Machine-learning estimates, not calculations

- Ce(111) on LiCl(001) (rock salt structure): ML-estimated r2SCAN+rVV10 (remark: this method failed a lab check: a work of adhesion's change between two substrates) interfacial cleavage energy 0.49 J m-2
- tetragonal lead titanate (100) covered by dicalcium silicide (001): ML-estimated r2SCAN+rVV10 work of separation (WoS) 2.05 J m-2
- ScRh3(111) covered by ThRh3(100): ML-estimated r2SCAN+rVV10 work of separation (WoS) 4.24 J m-2
- vanadium(110) on dimolybdenum nitride (101): ML-estimated r2SCAN+rVV10 (remark: this method has passed no lab check, and failed one on pairs that react) interfacial cleavage energy 5.71 J m-2
- CdZnTe2(112) [zincblende (110)] covered by boron subarsenide (10-11): ML-estimated r2SCAN+rVV10 work of separation (WoS) 1.69 J m-2
- V2Se9(110) covered by Nb2AlC(0001): ML-estimated r2SCAN+rVV10 (remark: this method failed a lab check: work of separation) work of separation (WoS) 3.16 J m-2
- Ca2PI(0001) covered by copper dialuminide (110): ML-estimated r2SCAN+rVV10 (remark: this method failed a lab check: work of separation) work of separation (WoS) 0.28 J m-2
- ditantalum boride (001) covered by tetragonal yttrium disilicide (001): ML-estimated r2SCAN+rVV10 work of separation (WoS) 4.75 J m-2
- sodium sulfide (111) covered by tantalum diboride (0001): ML-estimated r2SCAN+rVV10 (remark: this method failed a lab check: work of separation) work of separation (WoS) 0.67 J m-2
- lithium chloride (100) covered by nickel(100): ML-estimated r2SCAN+rVV10 (remark: this method failed a lab check: work of separation) work of separation (WoS) 0.56 J m-2
- diniobium carbide (100) covered by NdCd(110): ML-estimated r2SCAN+rVV10 work of separation (WoS) 2.88 J m-2
- lanthanum oxysulfide (0001) covered by ruthenium diboride (110): ML-estimated r2SCAN+rVV10 (remark: this method failed a lab check: work of separation) work of separation (WoS) 1.55 J m-2